Estimated by a model fitted to DFT

{"compound": "beta-Si3N4", "system": "Zn substituting for Si with a single Ga atom replacing Si as its nearest neighbour", "method": "estimated HSE06", "remark": "shallow levels aren't counted", "(-2/-3) level measured from the valence band maximum [eV]": 2.41}